Estimates, from a fitted model

# ML-estimated α_L [10⁻⁶/K]; ML-estimated Youngs modulus [GPa]
Zr3Al4O12 is 7.3, 305
GaMnO$_{7}$Sm$_{3}$ is 8.9, 158
Eu$_{0.7}$Ba$_{0.3}$O is 15.0, 121
FeCoO3 is 9.1, 246
AlCu$_{3}$ (Cmcm, #63) is 16.4, 122
InAs$_{0.9}$Bi$_{0.1}$ is 4.9, 66
Cd2FeMoO6 is 10.5, 115
In0.59Ga0.41As is 5.9, 84